crystal; space group; case; theory; remark; result
NaPbInCl6; P-31c, No. 163; -; ML-r²SCAN+rVV10; -; atomisation energy per atom 3.23 eV atom⁻¹
Nb2VTi; P4/mmm, No. 123; -; ML-r2SCAN meta-GGA; -; optical reflectivity R at 550 nm 53.4 %
Rb6ZnSe4; Pbca, No. 61; -; ML-r²SCAN+rVV10; -; estimated lowest direct energy gap with spin–orbit effects 1.92 eV
Ta5P4Te; I4, No. 79; -; ML-r²SCAN+rVV10; -; ρλ figure of merit along the worst transport axis 40.0 ×10⁻¹⁶ Ω m²
CrCo2P2; I4/mmm; -; ML-r2SCAN meta-GGA; -; Debye characteristic temperature from the first moment of the phonon spectrum 530 K
beryllium difluoride; C2/m, No. 12; -; ML-r²SCAN+rVV10 shifted to the HSE06 gap; -; optical birefringence at 589 nm 0.0070
Pnma Ca2Si(001) with a P6_3/mmc InSe(0001) overlayer; -; -; ML-r²SCAN+rVV10 with HSE06 band edges; -; electron barrier from the substrate into the film -0.71 eV
Nb6Al6Ga13Ni9Mo2; P4/mmm, No. 123; -; ML-r2SCAN meta-GGA; -; interband imaginary permittivity ε″ at 0.5 eV 49
Y3Sc3Bi2Ir; P-62m, No. 189; -; ML-r2SCAN meta-GGA; -; ⟨ε2^inter⟩ (800–2500 nm) 25.1
Sr6Mn5O15; R32; -; ML-r²SCAN+U; -; stiffness coefficient c33 262 GPa
amorphous Ti–Zr–O (22.3 at.% Ti, 11 at.% Zr and 66.7 at.% O); -; -; ML-r²SCAN+rVV10; a learned potential made the glass; mean bond length 2.015 Å
KCr3O8; I4/mcm, No. 140; at a temperature of 300 K; ML-r²SCAN+U; -; κph ∥ c 1.04 W m-1 K-1